At the ML-r2SCAN level, Sc₂AsTe (space group C2/m) shows a modulus of elasticity in shear of 51 GPa. According to an ML model of a dielectric-dependent hybrid+SOC, β-Al0.25In0.25Ga1.5O3/β-Al0.75In0.5Ga0.75O3 on β-Al0.25In0.25Ga1.5O3(001) (remark: this method failed a lab check) has a ΔE_c (second layer relative to the first layer) of 0.1 eV. At the ML-HSE06 level, TiSi2N4 (space group R-3m) shows an estimated electronic band gap of 1.9 eV. At the ML-HSE06 level, C₈H₁₀CdClN₅O₂S₂ (space group P2₁) shows an estimated electronic band gap of 4.2 eV. According to ML-r2SCAN, amorphous Ca₇₃Y₁₀Ge₁₇ (remark: a learned potential made the glass; the modulus is about 15% above a fully relaxed glass's) has a modulus of elasticity of 24 GPa. At the ML-HSE06 level, H vacancy in Ra(BrO3)2·H2O (space group C2/c) (remark: further charges may be stable) shows an E(0/+) - E_VBM of 1.2 eV. At the ML-r2SCAN+rVV10 level, P4/nmm HfSiS(001) on R3m InSe(0001) (remark: this method failed a lab check) shows a separation work of 0.3 J/m^2. At the ML-GW (G0W0 from r2SCAN) level, Ba₃P₂ (barium phosphide) (space group R3̄c) shows an estimated electronic band gap of 1.5 eV. At the ML-HSE06+SOC level, a Ge₀.₉₀₆₂₅Si₀.₀₉₃₇₅/Sn₀.₁₂₅Si₀.₈₇₅ heterostructure (substrate: Si₀.₀₆₂₅Ge₀.₉₃₇₅(001)) (remark: this method failed a lab check) shows a ΔE_c (second layer relative to the first layer) of -0.5 eV. At the ML-r2SCAN+rVV10 level, tetragonal Sn(100) with a rhombohedral NiS(101̄1) overlayer (remark: this method failed a lab check) shows a separation work of 1.2 J/m^2. At the ML-r2SCAN with HSE06 band edges level, N vacancy in Ga3AlN4 (space group P-43m) (remark: further charges may be stable) shows an E(-/0) - E_VBM of 3.6 eV. According to ML-HSE06+D3, Ca₂YNbO₆ (space group P1) has an estimated electronic band gap of 5.3 eV. At the ML-r2SCAN+rVV10 level, monolayer ZrNCl on Ti2CCl2 shows an ideal work of separation (unrelaxed) of 0.2 J/m^2. According to ML-r2SCAN+rVV10, BaLa₄HfAlN₇ (space group R3̄m) has an estimated electronic band gap of 0.4 eV. At the ML-r2SCAN+rVV10 level, amorphous 74.4GeO₂·12.2Ga₂O₃·9.8La₂O₃·3.7HfO₂ (remark: a learned potential made the glass) shows a mass density (ρ) of 4.9 g/cm³. According to ML-r2SCAN, the Au/BP(001) interface has an interface energy of 0.9 J/m^2. According to ML-r2SCAN+rVV10, KH₂F (space group Cm) has a valence-band hole effective mass of 3 mₑ. At the ML-r2SCAN level, a film of largely disordered BeIr on amorphous HfO₂, with 2 O/nm² at the interface (remark: a learned potential made the glass) shows a work of separation W_sep without relaxation of 3.3 J/m^2. At the ML-r2SCAN+rVV10 level, CuSn2BiP2 (space group P-1) shows an estimated electronic band gap of 0.0 eV. At the ML-r2SCAN+rVV10 level, the (012) surface plane of Ba₂Bi₂O₅ (space group P2₁/m) shows a specific surface energy of 0.5 J/m^2. According to ML-HSE06 on a learned potential's paths, vacancy-mediated O self-diffusion in YLuO₃ (space group Pnma) (ion charge: -2, path: the easiest) has a migration barrier of 0.4 eV. At the ML-r2SCAN level, the (202̄1) surface plane of CsB₄CAs₃ (space group P6₃/mmc) shows a specific surface energy of 0.7 J/m^2. According to ML-r2SCAN+rVV10, BiP₆N₁₁ (space group Cm) has a bulk modulus B of 143 GPa. At the ML-r2SCAN level, the (001) surface plane of Bi₁₅V₁₆SbO₆₄ (space group I4̄m2) shows an E_vac − E_VBM of 6.9 eV. At the ML-r2SCAN level, Ir and Nb on each other's sites in Nb₄Ir₅Ga (space group Pmmm) (charge: 0) shows an antisite pair formation energy (nearby sites) of 1.0 eV. At the ML-r2SCAN with HSE06 band edges level, Be on Se's site in CdBe3Se4 (space group P-43m) (remark: further charges may be stable) shows an E(-/0) - E_VBM of 2.3 eV. At the ML-r2SCAN level, Li₂CaAlSiAuS₆ (space group P2₁/m) shows an estimated electronic band gap of 2.5 eV. At the ML-r2SCAN with HSE06 band edges level, Mn_V in GaVO₄ (gallium vanadate) (space group Cmcm) (defect formation energy minimized over growth conditions) (remark: further charges may be stable) shows a formation energy with the Fermi level at midgap of 1.5 eV. At the ML-HSE06 level, Ba₄TiN₄ (space group P1̄) shows an E_form of -0.9 eV/atom. According to ML-r2SCAN+rVV10, BiSe₂ (bismuth diselenide) (space group P2₁/c) has a bulk modulus B of 33 GPa. At the ML-r2SCAN level, Y₃Mg₉Co₃CuO₂₀ (space group P321) shows a m_e* of 12 mₑ. According to ML-r2SCAN+rVV10, P63/mmc Tm(10-10) on P63/mmc Zn(0001) (remark: this method failed a lab check) has a separation work of 2.6 J/m^2.